Output of a DFT surrogate for known or invented materials (not calculations)

Within ML-r2SCAN+U+rVV10, trigonal NaLiTcBr6 (#163) is found to have an effective hole mass of 4 m0.

The (02-21) surface of rhombohedral ordered Ba0.5Ca0.5S (#166) was studied in ML-r2SCAN+D4, where its ionization potential equals 4.5 eV.

Within ML-r2SCAN, the (10-12) surface of trigonal NbCo3Ga2 (#164) is found to have a work function Φ of 4.6 eV.

Within ML-r2SCAN+rVV10, Sn(100) on Hf-terminated HfB2(0001) (remark: this method failed a lab check) is found to have a work of separation (WoS) of 3.3 J/m^2.

Within ML-r2SCAN+rVV10, bilayer VFeTe4 (remark: this method failed a lab check) is found to have an interlayer separation energy of 0.37 J/m^2.

The (112) surface of tetragonal V4Mo3Hf (#123) was studied in ML-r2SCAN, where its surface energy σ equals 2.6 J/m^2.

Within ML-DD-RSH-CAM, interstitial S in CsOH·3H2O (P21/c) (remark: further charges may be stable) is found to have a (+1/0) CTL above the VBM of 4.5 eV.

Ge20Se29S51 glass (at.%) was studied in an ML model of a learned potential, where its mass density ρ_m equals 2.9 g/cm3.

hexagonal WCrSi4 (#181) (at T = 300 K) was studied in ML-r2SCAN, where its isotopically pure lattice thermal conductivity equals 17 W m⁻¹ K⁻¹.

Within ML-r2SCAN, triclinic GdSc4Ti3NbO16 (#2) is found to have a B_0 of 177 GPa.

orthorhombic Sr2Sc3Ge4 (#62) was studied in ML-r2SCAN, where its E_form equals -0.8 eV atom⁻¹.

tetragonal Rb2NbOF5 (#107) was studied in ML-r2SCAN, where its effective mass of electrons equals 18 m0.

Al in dilute solid solution in cubic Zn (#225) was studied in ML-r2SCAN, where its heat of solution with respect to the pure elemental solute equals 0.0 eV.

Within ML-r2SCAN+rVV10 with HSE06 band edges, the hexagonal MoC(10-10)/tetragonal GeO2(110) interface (remark: this method failed a lab check) is found to have a Schottky barrier Φ_n of 0.5 eV.

Within ML-HSE06, triclinic C7H6ClNO4W (#2) is found to have a predicted VBM–CBM gap of 3.6 eV.

W with Sn in solid solution (850 K) was studied in ML-r2SCAN, where its free energy change per solute atom on segregation from the bulk to grain boundaries equals -1.5 eV.